compound; functional; remark; εs
amorphous Si–Al–Sr–O–N (25.4 at.% Si, 11.7 at.% Al, 4.6 at.% Sr, 29.2 at.% O and 29.2 at.% N); ML-r²SCAN; a learned potential made the glass; 8.5
amorphous As36Ge27Se37; ML-r²SCAN; a learned potential made the glass; 13.5
amorphous Hf₂₃.₅Ta₇.₁Zr₁.₆O₆₇.₈; ML-r²SCAN; a learned potential made the glass; 19.5
amorphous Hf53Ba24Ti23 oxide; ML-r²SCAN; a learned potential made the glass; 17.5
amorphous Sn₁₈.₂Zn₁₁.₅Si₇.₄O₆₂.₈; ML-r²SCAN; a learned potential made the glass; 12.1
amorphous Zr₂₀.₆P₆.₈Hf₄.₈O₆₇.₈; ML-r²SCAN; a learned potential made the glass; 17.0
amorphous Zr₁₁.₆La₁₀.₁Ti₇.₂Al₇.₂O₆₃.₈; ML-r²SCAN; a learned potential made the glass; 21.3
amorphous Cr50W25Hf25 oxide; ML-r²SCAN; a learned potential made the glass; 11.6
amorphous B–O–N (45.7 at.% B, 26.1 at.% O and 28.3 at.% N); ML-r²SCAN; a learned potential made the glass; 4.74
amorphous Ga57Ag34W9 oxide; ML-r²SCAN; a learned potential made the glass; 13.8
amorphous GeSiTeSe (atomic ratio Ge:Si:Te:Se = 18:19:34:29); ML-r²SCAN; a learned potential made the glass; 11.8
amorphous Si₁₉.₂Al₉B₈O₆₃.₈; ML-r²SCAN; a learned potential made the glass; 4.37
amorphous Ta₂₄Hf₃.₆Al₂.₁O₇₀.₃; ML-r²SCAN; a learned potential made the glass; 17.4
amorphous Hf₂₇Zn₉.₅O₆₃.₅; ML-r²SCAN; a learned potential made the glass; 18.5
amorphous Zn₁₇.₅W₁₂.₃Si₅.₃O₆₄.₉; ML-r²SCAN; a learned potential made the glass; 10.0
amorphous Mg₁₆.₉Zn₁₁.₉Ga₈.₇In₈.₂O₅₄.₂; ML-r²SCAN; a learned potential made the glass; 12.1
amorphous Si–Al–Ca–O–N (25.2 at.% Si, 11 at.% Al, 4.5 at.% Ca, 35 at.% O and 24.3 at.% N); ML-r²SCAN; a learned potential made the glass; 8.0
amorphous Si59Fe32La9 oxynitride with 15% N; ML-r²SCAN; a learned potential made the glass; 8.7
amorphous Si53Ca27B10Al10 oxynitride with 34% N; ML-r²SCAN; a learned potential made the glass; 8.5
amorphous Zn–O–N (52.4 at.% Zn, 38.1 at.% O and 9.5 at.% N); ML-r²SCAN; a learned potential made the glass; 13.1
amorphous Ta43Al30Ti20Si7 oxide; ML-r²SCAN; a learned potential made the glass; 14.5
amorphous Zr–W–O–N (18.8 at.% Zr, 13.6 at.% W, 45.2 at.% O and 22.3 at.% N); ML-r²SCAN; a learned potential made the glass; 22.3
amorphous Si–Al–B–O–N (29 at.% Si, 7.4 at.% Al, 2.3 at.% B, 38.6 at.% O and 22.7 at.% N); ML-r²SCAN; a learned potential made the glass; 6.10
amorphous Al–Si–Y–O–N (16 at.% Al, 12.5 at.% Si, 10.6 at.% Y, 53 at.% O and 7.9 at.% N); ML-r²SCAN; a learned potential made the glass; 10.1